Estimates, from a fitted model

Keep in mind that the ML-estimated electron work function of Y2Ge is 2.6 eV.